Approximate values: calculated results with some random noise added.

Within the approximate r2SCAN+rVV10 with HSE06 band edges approximation, the valence-band edge of Mo0.5W0.5S2 above that of WSTe for a WSTe/Mo0.5W0.5S2 van der Waals heterostructure (remark: this method failed a lab check: barrier for holes) takes the value about -1.41 eV.
In the approximate r2SCAN+rVV10 with HSE06 band edges description of a HfSeS/Mo0.25W0.75Te2 van der Waals heterostructure (remark: unreliable, as it has next to no gap; this method failed a lab check: barrier for holes), the valence-band edge of Mo0.25W0.75Te2 above that of HfSeS is about 0.9 eV.
The table lists the approximate r2SCAN+rVV10 with HSE06 band edges valence-band edge of LaOBr above that of BN for BN on LaOBr (remark: this method failed a lab check: barrier for holes) as about -1.0 eV.
[approximate r2SCAN+rVV10 with HSE06 band edges] The valence-band edge of SnSe2 above that of BiTeBr for a BiTeBr/SnSe2 van der Waals heterostructure (remark: this method failed a lab check: barrier for holes) is about 0.2 eV.
Our approximate r2SCAN+rVV10 with HSE06 band edges estimate of the valence-band edge of HfS2 above that of HfSSe for a HfSSe/HfS2 van der Waals heterostructure (remark: this method failed a lab check: barrier for holes) is -1.0 eV.
[approximate r2SCAN+rVV10 with HSE06 band edges] The valence-band edge of MoSeS above that of HfNI for HfNI on MoSeS (remark: this method failed a lab check: barrier for holes) is -1.45 eV.
The approximate r2SCAN+rVV10 with HSE06 band edges number for the valence-band edge of In2Se3-tet above that of LaOBr of a LaOBr/In2Se3-tet van der Waals heterostructure (remark: this method failed a lab check: barrier for holes) is 2.5 eV.
